Estimates for ideal, clean interfaces

C2/m Hf2Te(001) on P-43m Cu3VS4(100); surrogate r2SCAN+rVV10 (remark: this method failed a lab check: work of separation); work of interfacial separation: 1.13 J/m²
Ru (0001) bonded to KBr (110) (rock salt type); surrogate r2SCAN+rVV10 (remark: this method failed a lab check: a work of adhesion's change between two substrates); work of separation (WoS): 0.69 J/m²
Pnma BaCu₂Se₂ (100) with a R-3m KPrS₂ (0001) overlayer; surrogate r2SCAN+rVV10; work of interfacial separation: 0.69 J/m²
Fm-3m CaO (100) with a Pnma CaTiO₃ (010) overlayer; surrogate r2SCAN+rVV10; work of interfacial separation: 1.08 J/m²
P4mm PbTiO₃ (100) with a P4/nmm LaCuOS (102) overlayer; surrogate r2SCAN+rVV10; work of interfacial separation: 1.53 J/m²
Pm-3m ScAl₃ (100) with a Pm-3m HoRh (100) overlayer; surrogate r2SCAN+rVV10; work of interfacial separation: 4.09 J/m²
P6₃/mmc AlTi₄N₃ (0001) with a Fd-3m LaNi₂ (111) overlayer; surrogate r2SCAN+rVV10; work of interfacial separation: 2.94 J/m²
Im-3m Cr(110) on R-3m B(11-20); surrogate r2SCAN+rVV10 (remark: this method failed a lab check: work of separation); work of interfacial separation: 3.81 J/m²